Estimates for ideal, clean interfaces

a film of CuAl$_{2}$(211) (I4/mcm) on AlSb(110) (F-43m) was studied in ML-predicted r2SCAN+rVV10 (remark: this method failed a lab check: work of separation), where its work of separation equals 1.2 J/m².